Compound; Theory; Electron barrier height [eV]
CuAu(101) on top of YVO4(100); ML-r2SCAN+rVV10 with HSE06 band edges; 0.49
Pt(111) on top of KCl(001); ML-r2SCAN+rVV10 with HSE06 band edges; 3.73
Zn(0001) on top of LaScO3(001); ML-r2SCAN+rVV10 with HSE06 band edges; 2.32
Ce(001) on top of Al-terminated LiAlO2(101); ML-r2SCAN+rVV10 with HSE06 band edges; 2.10
Ca(111) on top of ZnO(10−10); ML-r2SCAN+rVV10 with HSE06 band edges; -0.41
Ni(111) on top of Y2Si2O7(110); ML-r2SCAN+rVV10 with HSE06 band edges; 2.59
Re(0001) on top of diamond-structured C(111); ML-r2SCAN+rVV10 with HSE06 band edges; 4.06
RuAl(110) on SrMoO4(112) (scheelite structure); ML-r2SCAN+rVV10 with HSE06 band edges; 0.99
Re(0001) on top of Mg-terminated KMgF3(001); ML-r2SCAN+rVV10 with HSE06 band edges; 4.68
Ni(001) on top of PbF2(111); ML-r2SCAN+rVV10 with HSE06 band edges; 2.37
Pd(001) on LiF(110) (rock salt structure); ML-r2SCAN+rVV10 with HSE06 band edges; 6.37
Ta(110) on Ti-ended PbTiO3(100) (tetragonal perovskite structure); ML-r2SCAN+rVV10 with HSE06 band edges; 0.29
Os(0001) on top of MgWO4(−111); ML-r2SCAN+rVV10 with HSE06 band edges; 1.14
Rh(111) on top of YTaO4(−111); ML-r2SCAN+rVV10 with HSE06 band edges; 2.27
Mo(110) on SnO2-ended BaSnO3(001) (cubic perovskite structure); ML-r2SCAN+rVV10 with HSE06 band edges; -0.57
Cu(111) on PbWO4(101) (scheelite structure); ML-r2SCAN+rVV10 with HSE06 band edges; 1.96
Ta(110) on SnO(001) (litharge structure); ML-r2SCAN+rVV10 with HSE06 band edges; -0.13
Bi(0001) on top of LaScO3(010); ML-r2SCAN+rVV10 with HSE06 band edges; 2.87
Pd(111) on HfGeO4(112) (scheelite structure); ML-r2SCAN+rVV10 with HSE06 band edges; 3.34
Ru(0001) on La-ended La2SiO5(010) (X1 oxyorthosilicate structure); ML-r2SCAN+rVV10 with HSE06 band edges; 2.50
CuPd(110) on top of CaZrO3(001); ML-r2SCAN+rVV10 with HSE06 band edges; 2.34
Pt(001) on NaTaO3(010) (orthorhombic perovskite structure); ML-r2SCAN+rVV10 with HSE06 band edges; 1.13